# Surrogate-model predictions for possibly hypothetical materials

Calculations on NbLaZn2O6 in Fm-3m with ML-r²SCAN yield a distance to the next conduction band of 0.2 eV. With ML-r²SCAN+rVV10, we obtain for Ag7Sb5Te4Au2 in C2/m a lowest plasmon of 13 eV. With ML-r²SCAN, we obtain for Y4Sc3Fe in P4/mmm a Curie Weiss temperature of 620 K. Calculations on a film of TaN(10-10) [P-62m] on cubic Ge(110) with ML-r²SCAN+rVV10 yield a shortest distance across of 2.2 Å.